# Machine-learning estimates for known or invented materials

Si0.09375Ge0.90625/GaAs0.625P0.0625Sb0.3125 on GaAs(110) was studied in ML-HSE06 + spin-orbit coupling (remark: this method failed a lab check), where its electron barrier from Si<sub>0.09375</sub>Ge<sub>0.90625</sub> into GaAs<sub>0.625</sub>P<sub>0.0625</sub>Sb<sub>0.3125</sub> equals 0.1 eV.
Within ML-HSE06 + spin-orbit coupling, In0.5Ga0.5As0.6875Sb0.3125/InAs on InP(001) (remark: this method failed a lab check) is found to have an electron barrier from In<sub>0.5</sub>Ga<sub>0.5</sub>As<sub>0.6875</sub>Sb<sub>0.3125</sub> into InAs of -0.3 eV.
Within ML-HSE06 + spin-orbit coupling, the InAlAs (In fraction 0.5625)/Al<sub>0.375</sub>Ga<sub>0.625</sub>As<sub>0.8125</sub>P<sub>0.125</sub>Sb<sub>0.0625</sub> interface, pseudomorphic on In<sub>0.625</sub>Al<sub>0.375</sub>As(001) (remark: this method failed a lab check) is found to have an electron barrier from In<sub>0.5625</sub>Al<sub>0.4375</sub>As into Al<sub>0.375</sub>Ga<sub>0.625</sub>As<sub>0.8125</sub>P<sub>0.125</sub>Sb<sub>0.0625</sub> of 0.1 eV.
Al0.5625Ga0.4375As/In0.8125Al0.1875As0.3125P0.6875 on In0.3125Ga0.6875As(001) was studied in ML-HSE06 + spin-orbit coupling (remark: this method failed a lab check), where its electron barrier from Al<sub>0.5625</sub>Ga<sub>0.4375</sub>As into In<sub>0.8125</sub>Al<sub>0.1875</sub>As<sub>0.3125</sub>P<sub>0.6875</sub> equals -0.4 eV.
the SiGe (Ge fraction 0.125)/SiGe (Ge fraction 0.4375) interface, pseudomorphic on Ge(110) was studied in ML-HSE06 + spin-orbit coupling (remark: this method failed a lab check), where its electron barrier from Si<sub>0.875</sub>Ge<sub>0.125</sub> into Si<sub>0.5625</sub>Ge<sub>0.4375</sub> equals 0.2 eV.
the Cd<sub>0.5625</sub>Mg<sub>0.4375</sub>S<sub>0.375</sub>Se<sub>0.625</sub>/GaAsSb (Sb fraction 0.1875) interface, pseudomorphic on GaAs(001) was studied in ML-HSE06 + spin-orbit coupling (remark: this method failed a lab check), where its electron barrier from Cd<sub>0.5625</sub>Mg<sub>0.4375</sub>S<sub>0.375</sub>Se<sub>0.625</sub> into GaAs<sub>0.8125</sub>Sb<sub>0.1875</sub> equals 0.2 eV.
Within ML-HSE06 + spin-orbit coupling, the Al<sub>0.125</sub>Ga<sub>0.875</sub>As<sub>0.5625</sub>Sb<sub>0.4375</sub>/AlGaAs (Al fraction 0.25) interface, pseudomorphic on AlAs(001) (remark: this method failed a lab check) is found to have an electron barrier from Al<sub>0.125</sub>Ga<sub>0.875</sub>As<sub>0.5625</sub>Sb<sub>0.4375</sub> into Al<sub>0.25</sub>Ga<sub>0.75</sub>As of -0.1 eV.
Within ML-HSE06 + spin-orbit coupling, the GaAsSb (Sb fraction 0.5625)/GeSn (Sn fraction 0.125) interface, pseudomorphic on Ge(110) (remark: this method failed a lab check) is found to have an electron barrier from GaAs<sub>0.4375</sub>Sb<sub>0.5625</sub> into Ge<sub>0.875</sub>Sn<sub>0.125</sub> of -0.2 eV.
the Al<sub>0.3125</sub>Ga<sub>0.6875</sub>As<sub>0.6875</sub>P<sub>0.3125</sub>/In<sub>0.3125</sub>Al<sub>0.6875</sub>As<sub>0.9375</sub>P<sub>0.0625</sub> interface, pseudomorphic on In<sub>0.375</sub>Ga<sub>0.625</sub>As(001) was studied in ML-HSE06 + spin-orbit coupling (remark: this method failed a lab check), where its electron barrier from Al<sub>0.3125</sub>Ga<sub>0.6875</sub>As<sub>0.6875</sub>P<sub>0.3125</sub> into In<sub>0.3125</sub>Al<sub>0.6875</sub>As<sub>0.9375</sub>P<sub>0.0625</sub> equals 0.2 eV.
the Al<sub>0.25</sub>Ga<sub>0.75</sub>As<sub>0.1875</sub>Sb<sub>0.8125</sub>/InAsSb (Sb fraction 0.0625) interface, pseudomorphic on AlSb(001) was studied in ML-HSE06 + spin-orbit coupling (remark: this method failed a lab check), where its electron barrier from Al<sub>0.25</sub>Ga<sub>0.75</sub>As<sub>0.1875</sub>Sb<sub>0.8125</sub> into InAs<sub>0.9375</sub>Sb<sub>0.0625</sub> equals -0.8 eV.
Within ML-HSE06 + spin-orbit coupling, the Al<sub>0.25</sub>Ga<sub>0.75</sub>As<sub>0.375</sub>P<sub>0.625</sub>/InGaP (In fraction 0.3125) interface, pseudomorphic on GaAs(001) (remark: this method failed a lab check) is found to have an electron barrier from Al<sub>0.25</sub>Ga<sub>0.75</sub>As<sub>0.375</sub>P<sub>0.625</sub> into In<sub>0.3125</sub>Ga<sub>0.6875</sub>P of 0.1 eV.
Within ML-HSE06 + spin-orbit coupling, the ZnCdSe (Zn fraction 0.1875)/In<sub>0.25</sub>Al<sub>0.75</sub>As<sub>0.625</sub>Sb<sub>0.375</sub> interface, pseudomorphic on InP(001) (remark: this method failed a lab check) is found to have an electron barrier from Zn<sub>0.1875</sub>Cd<sub>0.8125</sub>Se into In<sub>0.25</sub>Al<sub>0.75</sub>As<sub>0.625</sub>Sb<sub>0.375</sub> of 1.0 eV.